Learned estimates of DFT results for known or invented materials (not simulated directly)

ML-r2SCANh predicts that the terbium silver selenide TbAgSe2 [P2_12_12_1] has a static εr of 16.0. ML-r²SCAN gives a (10-2) slab of barium molybdenum nitride Ba3MoN4 [C2] a surface formation energy of 0.60 J/m2. ML-r²SCAN predicts that ZrCoIn5 intermetallic [P4/mmm] has a heat of formation of -0.17 eV/atom. ML-r2SCAN with HSE06 band edges gives Y on Ca's site in CaF2 [Fm-3m] (remark: further charges may be stable) a transition level ε(+1/0) measured from the VBM of 8.31 eV. ML-r2SCAN+rVV10 with HSE06 band edges gives the tetragonal AgInS2(110)/tetragonal AlInAs2(112) [zincblende (110)] interface a valence band offset Ev(AgInS2) − Ev(AlInAs2) of -0.79 eV. ML-r²SCAN predicts that amorphous Hf42Si38Nb13Sr7 oxide (remark: a learned potential made the glass) has an εs of 11.2. ML-r²SCAN gives Cs2I6O18Ti [R-3] (remark: without LO-TO splitting) an ω_max(Γ) of 850 cm⁻¹. ML-r2SCAN with HSE06 band edges gives H at an interstitial site (H_i) in AsNbO5 [P4/n] (in the growth that favours it most) (remark: further charges may be stable) a defect formation enthalpy with the Fermi energy at midgap of -0.15 eV. ML-r2SCAN+rVV10 predicts that Ca3SbAs [P21/c] (remark: without LO-TO splitting) has an ω_max(Γ) of 247 cm⁻¹. ML-r²SCAN predicts that a neutral Sb monovacancy (V_Sb) in calcium copper antimonide CaCu2Sb2 [I4/mmm] (Sb-rich) has a defect formation enthalpy ΔHf of 0.28 eV. an ML model of a dielectric-dependent hybrid with spin–orbit coupling gives β-Al0.75Ga1.25O3/β-Al0.75In0.5Ga0.75O3 on β-Ga2O3(001) (remark: this method failed a lab check) a valence band offset Ev(β-Al0.75Ga1.25O3) − Ev(β-Al0.75In0.5Ga0.75O3) of -0.18 eV. ML-r²SCAN predicts that Cd2Cl2F15H4N [Pm] has an incompressibility of 16.3 GPa.